Predictions of a model fitted to DFT for materials that may not exist (not calculations).

formula, theory, remark, work of separation W_sep [J/m^2]
P3₁21 GeO₂(101̄1) on C2/m Ga₂O₃(100), ML-r2SCAN+rVV10, this method failed a lab check, 1.24
Pnma NiGe(101) on P4̄2₁m AgYTe₂(001), ML-r2SCAN+rVV10, this method failed a lab check, 1.18